Output of a DFT surrogate for materials that may not exist.

amorphous W0.88Al0.12Ox | ML-r2SCAN+rVV10 (remark: a learned potential made the glass) | tensile modulus: 38.3 GPa
amorphous Zr0.59P0.24Bi0.17Ox | ML-r2SCAN+rVV10 (remark: a learned potential made the glass) | tensile modulus: 87 GPa
amorphous Se0.58Sb0.27Ti0.15 | ML-r2SCAN+rVV10 (remark: a learned potential made the glass) | tensile modulus: 25.9 GPa
amorphous Ni0.69Zr0.22Ta0.09 | ML-r2SCAN (remark: a learned potential made the glass; the modulus is about 15% above a fully relaxed glass's) | tensile modulus: 117 GPa
amorphous gallium tin indium oxide (Sn/(Ga+Sn+In) = 0.31, In/(Ga+Sn+In) = 0.3) | ML-r2SCAN+rVV10 (remark: a learned potential made the glass) | tensile modulus: 120 GPa
amorphous Nb0.6Zr0.26B0.14Ox | ML-r2SCAN+rVV10 (remark: a learned potential made the glass) | tensile modulus: 79 GPa
amorphous Al0.67Nb0.33Ox | ML-r2SCAN+rVV10 (remark: a learned potential made the glass) | tensile modulus: 127 GPa
amorphous silicon zirconium oxynitride (Si0.97Zr0.03O0.181N1.213) | ML-r2SCAN+rVV10 (remark: a learned potential made the glass) | tensile modulus: 236 GPa
amorphous Hf29Sb12Te59 | ML-r2SCAN+rVV10 (remark: a learned potential made the glass) | tensile modulus: 33.6 GPa
amorphous Hf0.64Ba0.36Ox | ML-r2SCAN+rVV10 (remark: a learned potential made the glass) | tensile modulus: 82 GPa
amorphous S0.39Se0.38As0.23 | ML-r2SCAN+rVV10 (remark: a learned potential made the glass) | tensile modulus: 12.3 GPa
amorphous N0.4Ir0.24Co0.22Al0.14 | ML-r2SCAN (remark: a learned potential made the glass; the modulus is about 15% above a fully relaxed glass's) | tensile modulus: 132 GPa
amorphous B59Hf18La17Ti6 oxide | ML-r2SCAN+rVV10 (remark: a learned potential made the glass) | tensile modulus: 72 GPa
amorphous Ta0.87Ti0.13Ox | ML-r2SCAN+rVV10 (remark: a learned potential made the glass) | tensile modulus: 94 GPa
amorphous Te0.45In0.27As0.14Se0.14 | ML-r2SCAN+rVV10 (remark: a learned potential made the glass) | tensile modulus: 24.9 GPa
amorphous Mg40Zn34La26 oxide | ML-r2SCAN+rVV10 (remark: a learned potential made the glass) | tensile modulus: 92 GPa
amorphous Nb50Hf31P19 oxide | ML-r2SCAN+rVV10 (remark: a learned potential made the glass) | tensile modulus: 75 GPa
amorphous P (2.484 g/cm3) | ML-r2SCAN+rVV10 (remark: a learned potential made the glass) | tensile modulus: 68 GPa
amorphous Al oxynitride with 25% N | ML-r2SCAN+rVV10 (remark: a learned potential made the glass) | tensile modulus: 183 GPa
amorphous Mg60W40 oxynitride with 5% N | ML-r2SCAN+rVV10 (remark: a learned potential made the glass) | tensile modulus: 77 GPa
amorphous silicon-nitrogen (42 at.% Si and 58 at.% N, 2.775 g/cm3) | ML-r2SCAN+rVV10 (remark: a learned potential made the glass) | tensile modulus: 231 GPa
amorphous P0.78Si0.12Li0.1Ox | ML-r2SCAN+rVV10 (remark: a learned potential made the glass) | tensile modulus: 52.9 GPa
amorphous Cu0.65Ga0.35 | ML-r2SCAN (remark: a learned potential made the glass; the modulus is about 15% above a fully relaxed glass's) | tensile modulus: 87 GPa
amorphous La0.37Nb0.34Si0.29Ox | ML-r2SCAN+rVV10 (remark: a learned potential made the glass) | tensile modulus: 73 GPa